Surrogate-model predictions

At the estimated r²SCAN+rVV10 level, Ge(100) on Bi₂TeO₅(100) shows a work of separation of 0.8 J m-2. At the estimated r²SCAN+rVV10 level, MnIr(101) on PtGe₂(110) shows a work of separation of 2.7 J m-2.